Estimates, from a fitted model

Columns: ML-estimated Young's modulus [GPa]; ML-estimated total thermal conductivity [W/mK]
BaSiS3 (No. 62) is 39 1.07
scandium cobalt antimonide ScCoSb is 150 4.63
strontium potassium titanium oxide SrK3Ti4O12 is 200 2.59
Ti2Al0.71Ga0.29C is 270 32.1
vanadium iron bismuth antimonide VFe1.1Bi0.6Sb0.4 is 130 6.8
BaFe2As0.83P1.17 is 120 3.12
Al13Co intermetallic is 130 49.6
Rh0.1Co1.9Si is 260 9.8
Ti0.5Pr0.5Fe2 intermetallic is 120 9.7
Sm2BaAl2O7 is 240 3.16
MnMgAu2 intermetallic is 90 52
C36H22Br3O10 is 16 2.77
barium strontium oxide Ba0.8Sr0.2O is 100 1.41
cerium yttrium carbide Ce3YC is 62 4.52
TiCoBi intermetallic is 160 13.6
Be2Ge is 210 41.6
W0.94Mo0.06Ga0.98 intermetallic is 250 16.7
lanthanum nickel gold germanide LaNi2Au1.76Ge0.24 is 100 14.6
hafnium niobium boride Hf0.1Nb0.9B2 is 532 77
La2BaCr2O7 is 200 2.68
Cr2AlZr intermetallic is 170 11.1
FeGa2 is 160 3.23
SrH2Se2 is 24 2.80
Mg2Cu25 is 130 221